Estimated by a model fitted to DFT

## P4/mmm MnPd(110) on P63/mmc MoSe2(0001)
ML-predicted r2SCAN+rVV10 results
remark: this method failed a lab check: work of separation
separation work: 1 J/m2

## Ni3P(110) [I-4]/Rh(110) [Fm-3m] junction
ML-predicted r2SCAN+rVV10 results
separation work: 3.5 J/m2

## PbCl2(101) [Pnma]/MgO(100) [Fm-3m] junction
ML-predicted r2SCAN+rVV10 results
separation work: 0.4 J/m2

## ScPt3(100) [Pm-3m]/LaSe(100) [Fm-3m] junction
ML-predicted r2SCAN+rVV10 results
separation work: 2.8 J/m2

## HoHg(100) [Pm-3m]/Ni2Si(100) [Pnma] junction
ML-predicted r2SCAN+rVV10 results
separation work: 4 J/m2

## Fddd RuAl2(101) on P63mc AlN(10-10)
ML-predicted r2SCAN+rVV10 results
separation work: 2.2 J/m2

## GeAsSe(001) [Pnna]/CdCN2(01-12) [R-3m] junction
ML-predicted r2SCAN+rVV10 results
separation work: 0.3 J/m2

## MoO2(001) [P4_2/mnm]/LiC(101) [Immm] junction
ML-predicted r2SCAN+rVV10 results
remark: this method failed a lab check: work of separation
separation work: 1.1 J/m2

## Pm-3n Nb3Sn(111) on Im-3m W(110)
ML-predicted r2SCAN+rVV10 results
separation work: 4.3 J/m2

## TaNi3(001) [Pmmn]/Ru2Si(001) [Pnma] junction
ML-predicted r2SCAN+rVV10 results
separation work: 5.1 J/m2

## Cd(0001) [P6_3/mmc]/BN(111)B [F-43m] junction
ML-predicted r2SCAN+rVV10 results
remark: this method failed a lab check: work of separation
separation work: 1 J/m2

## ZnTe(110) [F-43m]/CdZnTe2(001) [P-4m2] [zincblende (100)] junction
ML-predicted r2SCAN+rVV10 results
separation work: 0.2 J/m2

## BaAg2(011) [Imma]/MoTe2(0001) [P6_3/mmc] junction
ML-predicted r2SCAN+rVV10 results
remark: this method failed a lab check: work of separation
separation work: 0.7 J/m2

## Ti(10-11) [P6_3/mmc]/NbAs(001) [I4_1md] junction
ML-predicted r2SCAN+rVV10 results
separation work: 4.5 J/m2

## Ta3N5(001) [Cmcm]/Ga2Te5(101) [I4/m] junction
ML-predicted r2SCAN+rVV10 results
separation work: 0.6 J/m2

## BaCu2O2(001) [I4_1/amd]/Al2O3(100) [C2/m] junction
ML-predicted r2SCAN+rVV10 results
separation work: 0.9 J/m2

## Pm-3m TmTl(100) on P-31c Ti3O(0001)
ML-predicted r2SCAN+rVV10 results
separation work: 3.4 J/m2

## ThP(100) [Fm-3m]/NiSb(10-11) [P6_3/mmc] junction
ML-predicted r2SCAN+rVV10 results
separation work: 2.2 J/m2

## Pnma FeB(210) on P-6m2 MoC(10-10)
ML-predicted r2SCAN+rVV10 results
separation work: 4.4 J/m2

## La2SiO5(10-1) [P2_1/c]/Al2Ge2O7(100) [C2/c] junction
ML-predicted r2SCAN+rVV10 results
separation work: 1.1 J/m2

## Co(100) [Fm-3m]/La(100) [Fm-3m] junction
ML-predicted r2SCAN+rVV10 results
separation work: 3.4 J/m2

## MnPd(110) [P4/mmm]/ZnSe(110) [F-43m] junction
ML-predicted r2SCAN+rVV10 results
remark: this method failed a lab check: work of separation
separation work: 1.3 J/m2

## TaON(100) [P2_1/c]/NaCl(110) [Fm-3m] junction
ML-predicted r2SCAN+rVV10 results
separation work: 0.6 J/m2

## La(0001) [P6_3/mmc]/Gd2BiO2(001) [I4/mmm] junction
ML-predicted r2SCAN+rVV10 results
separation work: 2.5 J/m2